Surrogate-model predictions

- sapphire (aluminium oxide), N interstitial next to a Li atom occupying an Al lattice site: ML-predicted HSE06 (remark: shallow levels aren't counted) (0/-) thermodynamic transition level above the valence band edge 2.66 eV